{"formula": "LiSeO₃Cl", "sg": "C2/m, #12", "case": "(001) surface", "xc": "ML-r2SCAN", "surface energy [J/m²]": 0.08}
{"formula": "Nb2RuIn3", "sg": "P63/mmc", "case": "(0001) surface", "xc": "ML-r2SCAN", "surface energy [J/m²]": 1.32}
{"formula": "CoCu intermetallic", "sg": "P6̄m2, #187", "case": "(112̄3) surface", "xc": "ML-r2SCAN", "surface energy [J/m²]": 2.08}
{"formula": "Ti₃AlMgSn₄ intermetallic", "sg": "Cmcm, #63", "case": "(191) surface", "xc": "ML-r2SCAN", "surface energy [J/m²]": 1.05}
{"formula": "Ag5AuF4", "sg": "Cm", "case": "(51-2) surface", "xc": "ML-r2SCAN", "surface energy [J/m²]": 0.51}
{"formula": "Cs₂CuPS₄", "sg": "I4/m, #87", "case": "(231) surface", "xc": "ML-r2SCAN+rVV10", "surface energy [J/m²]": 0.26}
{"formula": "Cu9Ga27As17NSe18", "sg": "Pmm2", "case": "(110) surface", "xc": "ML-r2SCAN", "surface energy [J/m²]": 0.56}
{"formula": "Pb₂SnTe₂Se₂", "sg": "P2₁/m, #11", "case": "(101̄) surface", "xc": "ML-r2SCAN+rVV10", "surface energy [J/m²]": 0.29}
{"formula": "Y6CuSb2", "sg": "P-62m", "case": "(0001) surface", "xc": "ML-r2SCAN", "surface energy [J/m²]": 1.10}
{"formula": "Mn₆FSi", "sg": "P6̄m2, #187", "case": "(112̄0) surface", "xc": "ML-r2SCAN", "surface energy [J/m²]": 1.34}
{"formula": "KPa₂Te₂Se", "sg": "P3̄m1, #164", "case": "(011̄2) surface", "xc": "ML-r2SCAN", "surface energy [J/m²]": 0.43}
{"formula": "Ti6Ga2Fe9Si4B6", "sg": "Cmmm", "case": "(111) surface", "xc": "ML-LDA", "surface energy [J/m²]": 2.79}